Estimates for ideal, clean interfaces

compound & theory & remark & work of separation [J/m²] \\
\hline
PdCoO2(0001)/SnSe(111) [Cmcm] stack & ML-r²SCAN+rVV10 & this method failed a lab check: work of separation & 2.86 \\
SiC(110) [F-43m]/ZnSe2(110) stack & ML-r²SCAN+rVV10 & - & 1.57 \\
P6/mmm BaAg5(10-10) on P6/mmm TaB2(10-11) & ML-r²SCAN+rVV10 & - & 1.62 \\
W2B(101)/Cd(10-10) stack & ML-r²SCAN+rVV10 & - & 2.59 \\
ZrMo2(111)/CuAlS2(103) stack & ML-r²SCAN+rVV10 & this method failed a lab check: work of separation & 2.99 \\
Pd2B(010)/Ta3Al2C(100) stack & ML-r²SCAN+rVV10 & - & 3.82 \\
CaTi2O4(010)/ThN(111) stack & ML-r²SCAN+rVV10 & - & 2.5 \\
TaN(11-20) [P-62m]/fcc Co(100) stack & ML-r²SCAN+rVV10 & - & 3.06 \\
WN(0001)/SrMg(111) stack & ML-r²SCAN+rVV10 & - & 4 \\
Ti3SiC2(0001)/HfRu(111) stack & ML-r²SCAN+rVV10 & - & 4.76 \\
MnIr(110)/hexagonal CdSe(10-10) stack & ML-r²SCAN+rVV10 & this method failed a lab check: work of separation & 1.65 \\
Sr-terminated SrVO3(001) (cubic perovskite structure)–NiAl(110) interface & ML-r²SCAN+rVV10 & this method has passed no lab check, and failed one on pairs that react & 1.01 \\
Bi2In4S9(100)/In2Si2O7(110) stack & ML-r²SCAN+rVV10 & - & 0.48 \\
Li(110) on In2O3(11−20) (corundum structure) & ML-r²SCAN+rVV10 & this method failed a lab check: a work of adhesion's change between two substrates & 2.88 \\
Li2O(111)/cubic GeTe(111) stack & ML-r²SCAN+rVV10 & - & 0.31 \\
Pd(111)/Na3Sb(0001) stack & ML-r²SCAN+rVV10 & this method failed a lab check: work of separation & 1.48 \\